Surrogate-model predictions

formula & system & method & remark & result \\
\hline
zinc-blende indium phosphide & Se$_\text{P}$-Mn$_\text{i}$ complex & surrogate DFT-HSE06 & shallow levels aren't counted & (1+/2+) defect level above the top of the valence band 0.65 eV \\
tetragonal STO & Na$_\text{Sr}$-Cu$_\text{i}$ complex & ML-DFT-HSE06 & - & association energy for neutral pair from neutral constituents (> 0 is attractive) 3.27 eV \\